Surrogate-model predictions for known or invented materials (not calculations).

ML-r2SCAN+rVV10 gives MnTl3Se4 (I-43m, cubic) a wavelength (dip in reflectance) of 611 nm. ML-r2SCAN+rVV10 gives IrPd3Sr8 (R-3m, rhombohedral) a wavelength (dip in reflectance) of 425 nm. ML-r²SCAN predicts that TaMn5V4 (P4/mmm, tetragonal) has a wavelength (dip in reflectance) of 521 nm. ML-r²SCAN predicts that CoNiBe2 (I4/mmm) has a wavelength (dip in reflectance) of 463 nm.